Every entry in this file is a machine-learned estimate of what the listed functional would return, not a calculated or measured result. Some random noise has been added.

Note on the Se$_{Ge}$–Sr$_{Ge}$ center in diamond-cubic germanium (Fd$\bar{3}$m, #227): pairing energy (neutral defects, positive = bound) with estimated HSE06 is 2.5 eV.
Result for interstitial O next to interstitial Pt in zinc-blende SiGe (F-43m, an ordered alloy), estimated HSE06 level, association energy (neutral pair from neutral constituents, > 0 is attractive): 0.5 eV.
Based on estimated HSE06, the binding energy Eb (neutral pair from neutral constituents, positive if bound) for the Mn_Ge-Sr_Ge associate in Ge is estimated at about 1.84 eV.
Question: For an Ag interstitial defect neighboring Ge-site Pd in zinc-blende SiGe (an ordered alloy), what is the E_bind for neutral pair from neutral constituents (> 0 is attractive) in estimated HSE06? Answer: 1.5 eV.
Turning to a nitrogen–oxygen defect pair (N$_{Ge}$–O$_{i}$) in zinc-blende GeSi (#216, ordered alloy phase), the estimated HSE06 binding energy (positive if they attract) (between neutral defects) amounts to 1.8 eV.
Going by estimated HSE06, the attachment energy (one extra neutral interstitial joining a neutral cluster, positive if bound) for a dopant-vacancy complex of composition N4V in diamond-cubic germanium (#227) with interstitial molybdenum attached should be 2.0 eV.
What does estimated HSE06 give for the binding energy (positive if they attract) (between neutral defects) of the (B_Si + Hf_Ge) complex in zincblende SiGe (F4̄3m, atomically ordered alloy)? 0.77 eV.
Method: estimated HSE06; property: binding energy of the complex (neutral pair from neutral constituents, positive = bound); structure: substitutional Ba next to the Al interstitial in Si-I; value: 2.9 eV.
